Values estimated by a neural network for materials that may not exist.

* Al4GeAs2S [I-4]: ML-r²SCAN+rVV10 heat of formation -0.5 eV per atom
* a-Te0.49Zr0.23As0.23Si0.05: ML-r²SCAN+rVV10 (remark: a learned potential made the glass) ΔE_form -0.4 eV per atom
* La2Au3Al6 [P-62m]: ML-r2SCAN G 38 GPa
* KU2(AsO4)3 [R-3c]: ML-r²SCAN+U bulk modulus 68 GPa
* Fd-3m HfMo2(100) on F-43m AlAs(110): ML-r²SCAN+rVV10 with HSE06 band edges (remark: this method failed a lab check) Schottky barrier Φn 0.8 eV
* Sr4V4O11 [C2/m]: ML-r2SCAN G 80 GPa
* Ca2Si3S [R-3m], sulfur antisite on the calcium site: ML-r²SCAN+rVV10 with HSE06 band edges (remark: further charges may be stable) (1+/0) thermodynamic transition level above the valence band edge 0.2 eV
* Mg0.375Zn0.625S/Cd0.4375Zn0.5625S heterojunction on GaAs(110): ML-HSE06+SOC (remark: this method failed a lab check) band offset VBM(Zn0.625Mg0.375S) − VBM(Zn0.5625Cd0.4375S) -0.3 eV